{"compound": "orthorhombic CsNaGaSb₂", "space_group": "Pnma", "method": "ML-DFT (r2SCAN)", "optical dielectric constant calculated with r2SCAN": 8.2}
{"compound": "monoclinic Al₅BiP₄", "space_group": "P2₁", "method": "ML-DFT (r2SCAN)", "optical dielectric constant calculated with r2SCAN": 8.6}
{"compound": "trigonal BNGS", "space_group": "P312", "method": "ML-DFT (r2SCAN)", "high-frequency dielectric constant ε∞": 3.37}
{"compound": "monoclinic H₄C₄SN₂O", "space_group": "P2₁", "method": "ML-r2SCAN and r2SCAN+rVV10", "high-frequency dielectric constant ε∞": 3.19}
{"compound": "orthorhombic Y₂MgGeO₆", "space_group": "Pmc2₁", "method": "ML-PBEsol+U", "high-frequency dielectric constant ε∞": 3.89}
{"compound": "rhombohedral Ca₁₀In₂Se₁₃", "space_group": "R3̄m", "method": "ML-hybrid DFT (HSE06)", "high-frequency dielectric constant ε∞": 5.38}
{"compound": "trigonal Ge₂SnO₆", "space_group": "P3̄1m", "method": "ML-hybrid DFT (HSE06)", "high-frequency dielectric constant ε∞": 3.91}
{"compound": "orthorhombic Ti₃Sn₁₂OsO₃₂", "space_group": "Fmmm", "method": "ML-hybrid DFT (HSE06)", "high-frequency dielectric constant ε∞": 4.44}